Compound  Symmetry  Case  Theory  Result
LuNaCs2SiC2O9  Ama2  -  ML-DFT (r2SCAN)  vibrational free energy (1000 K) -220 meV/atom
Ga2AgNb3  P4/mmm  -  ML-DFT (r2SCAN)  reflectance (450 nm) 50.4 %
Ni2BiLaO6  R3  evaluated at temperature T = 300 K  ML-r2SCAN+U  frequency below which heat is carried (90%) 108 cm-1
MgSb2F8  C2/m  -  ML-r2SCAN+U+rVV10  Debye temperature 282 K